# Output of a DFT surrogate for possibly hypothetical materials (not simulated directly)

* HgSn6CuGe2Se2O24 (space group P2_1/c, No. 14): ML-HSE estimated VBM–CBM gap 2.29 eV
* Ti3Ga on AlGaAs2(110): ML-r²SCAN interface energy per unit area 0.40 J m⁻²